* (0 0 1)-oriented GaIn3LaMo4O15 surface (space group P-1): ML-r2SCAN+U predicted surface bandgap Eg 1.09 eV
* Rb2Na12Sr3Te10 (space group R-3m), (0001) surface: ML-r2SCAN predicted surface bandgap Eg 2.30 eV
* LaBiS3 (space group Pnma), (100) surface: ML-r2SCAN predicted surface bandgap Eg 1.54 eV
* zinc indium aluminum sulfide ZnInAlS4 (space group Cmcm), (0 0 1)-oriented surface: ML-r2SCAN predicted surface bandgap Eg 1.85 eV
* (1 0 0)-oriented CCa2O4 surface (space group Pnma): ML-r2SCAN predicted surface bandgap Eg 4.30 eV
* (0 0 1)-oriented cadmium pyroniobate surface (space group C2/m): ML-r2SCAN+U predicted surface bandgap Eg 3.29 eV
* (1 1 0)-oriented calcium chromite surface (space group I4_1/amd): ML-r2SCAN predicted surface bandgap Eg 1.63 eV
* (1 1 0)-oriented As2BiKS7 surface (space group P2_1/c): ML-r2SCAN+rVV10 predicted surface bandgap Eg 1.92 eV
* (1 0 1)-oriented Cu3MgNp3S10Tb2 surface (space group P-1): ML-r2SCAN (remark: 4f levels left out) predicted surface bandgap Eg 0.51 eV
* (1 1 0)-oriented In2N7P3 surface (space group C2/c): ML-r2SCAN predicted surface bandgap Eg 1.65 eV
* copper iron aluminum sulfide Cu2FeAlS4 (space group I-42m), (1 0 2)-oriented surface: ML-r2SCAN predicted surface bandgap Eg 0.32 eV
* strontium titanium oxide SrTi4O9 (space group P321), (10-10)-oriented surface: ML-r2SCAN predicted surface bandgap Eg 3.07 eV